Ca2Ir8ScSn2Ta (space group P1)
functional: ML-rev-vdW-DF2
volume: 18 Å³ per atom